Machine-learning estimates, not calculations

We ran ML-predicted r2SCAN+rVV10 on Cmcm SrSn (111) on Cmcm TaB (010) and found that its work of separation per unit area is 3.1 J/m^2.

When P-6m2 NbN (10-11) on I41/amd TiO2 (101) is calculated with ML-predicted r2SCAN+rVV10 (remark: this method failed a lab check: work of separation), the work of separation per unit area is 2.45 J/m^2.

We ran ML-predicted r2SCAN+rVV10 on Pm-3m ErMg (110) on Pnma ZrPtGe (001) and found that its work of separation per unit area is 3.26 J/m^2.

We ran ML-predicted r2SCAN+rVV10 on P63/mmc Zr2InN(0001) on Pm-3m NbO(100) and found that its work of separation per unit area is 4 J/m^2.

We ran ML-predicted r2SCAN+rVV10 on P63/mmc PtSb (10-10) on P63/mmc Hf (0001) and found that its work of separation per unit area is 3.29 J/m^2.

We ran ML-predicted r2SCAN+rVV10 on Fm-3m Rb2PbCl6 (111) on P63/mmc YSF (0001) and found that its work of separation per unit area is 0.36 J/m^2.

We ran ML-predicted r2SCAN+rVV10 on I4/mcm Mo2B(001) on Pa-3 RuS2(100) (remark: this method failed a lab check: work of separation) and found that its work of separation per unit area is 3.84 J/m^2.

We ran ML-predicted r2SCAN+rVV10 on Im-3m W (110) on C2 Ni5Ge3 (100) and found that its work of separation per unit area is 4.56 J/m^2.

We ran ML-predicted r2SCAN+rVV10 on Pm-3m LaSn3 (100) on Pmn21 Ag3PS4 (100) (remark: this method failed a lab check: work of separation) and found that its work of separation per unit area is 1.31 J/m^2.

We ran ML-predicted r2SCAN+rVV10 on I4/mmm Pt2Si (101) on P6/mmm YCo5 (10-10) and found that its work of separation per unit area is 3.32 J/m^2.

When Pm-3m Cu3Au (110) on Pbcn CaNb2O6 (100) is calculated with ML-predicted r2SCAN+rVV10 (remark: this method failed a lab check: work of separation), the work of separation per unit area is 0.47 J/m^2.

When P4/mmm Sr2Nb5O9 (001) on Immm V3B4 (001) is calculated with ML-predicted r2SCAN+rVV10, the work of separation per unit area is 4.44 J/m^2.

We ran ML-predicted r2SCAN+rVV10 on Fm-3m CaSe (100) on P4/nmm LaSF (101) and found that its work of separation per unit area is 0.92 J/m^2.

When C2/m TiO (001) on P63/mmc Zr (0001) is calculated with ML-predicted r2SCAN+rVV10, the work of separation per unit area is 2.81 J/m^2.

We ran ML-predicted r2SCAN+rVV10 on Cmcm SrSn (010) on I-43d Y2C3 (110) and found that its work of separation per unit area is 1.16 J/m^2.

When LiTaO3 (11−20) with a Ga (010) overlayer is calculated with ML-predicted r2SCAN+rVV10 (remark: this method failed a lab check: a work of adhesion's change between two substrates), the interface separation energy is 0.88 J/m^2.

When S-terminated Ti2SC (0001) with a Ti (0001) overlayer is calculated with ML-predicted r2SCAN+rVV10 (remark: this method has passed no lab check, and failed one on pairs that react), the interface separation energy is 3.84 J/m^2.

We ran ML-predicted r2SCAN+rVV10 on Pm-3m FeNi3 (111) on P-3m1 SnSe2 (0001) (remark: this method failed a lab check: work of separation) and found that its work of separation per unit area is 2.3 J/m^2.

When Pnma PtSi(011) on P42/mnm MoO2(100) is calculated with ML-predicted r2SCAN+rVV10, the work of separation per unit area is 1.4 J/m^2.

When Pm-3m CoGa(111) on Fdd2 PtF4(010) is calculated with ML-predicted r2SCAN+rVV10 (remark: this method failed a lab check: work of separation), the work of separation per unit area is 3.06 J/m^2.

We ran ML-predicted r2SCAN+rVV10 on Sr2TiO4 (001) with a Ce (001) overlayer (remark: this method failed a lab check: a work of adhesion's change between two substrates) and found that its interface separation energy is 1.48 J/m^2.

When Fm-3m Co2FeAl (110) on P63/mmc Nb2AlC (0001) is calculated with ML-predicted r2SCAN+rVV10, the work of separation per unit area is 5.04 J/m^2.

When P63/mcm Zr5Al3C (10-10) on Fd-3m ZnAl2O4 (110) is calculated with ML-predicted r2SCAN+rVV10 (remark: this method failed a lab check: work of separation), the work of separation per unit area is 2.24 J/m^2.

When Si-terminated RuSi (111) with a W (110) overlayer is calculated with ML-predicted r2SCAN+rVV10 (remark: this method has passed no lab check, and failed one on pairs that react), the interface separation energy is 4.38 J/m^2.

We ran ML-predicted r2SCAN+rVV10 on F-43m BeSe (110) on F-43m ZnS (100) and found that its work of separation per unit area is 0.94 J/m^2.

When Fd-3m LaPt2 (110) on I4/mmm NbGa3 (112) is calculated with ML-predicted r2SCAN+rVV10, the work of separation per unit area is 2.78 J/m^2.

When P6/mmm BaAg5 (11-21) on I-42d AgGaTe2 (110) is calculated with ML-predicted r2SCAN+rVV10 (remark: this method failed a lab check: work of separation), the work of separation per unit area is 1.01 J/m^2.

We ran ML-predicted r2SCAN+rVV10 on P6/mmm TaB2(10-11) on C2/m BaBiO3(111) (remark: this method failed a lab check: work of separation) and found that its work of separation per unit area is 2.83 J/m^2.

When P6/mmm BaAg5 (10-10) on Fm-3m BaO (100) is calculated with ML-predicted r2SCAN+rVV10 (remark: this method failed a lab check: work of separation), the work of separation per unit area is 0.66 J/m^2.

When I41/amd YSi2(001) on F-43m HfPdSn(100) is calculated with ML-predicted r2SCAN+rVV10 (remark: this method failed a lab check: work of separation), the work of separation per unit area is 2.51 J/m^2.

When P63/mmc SrCuAs (10-10) on I-42d AgGaSe2 (101) is calculated with ML-predicted r2SCAN+rVV10, the work of separation per unit area is 0.68 J/m^2.

We ran ML-predicted r2SCAN+rVV10 on Pm-3m ZrIr3(100) on Cmcm LaRh(010) and found that its work of separation per unit area is 4.04 J/m^2.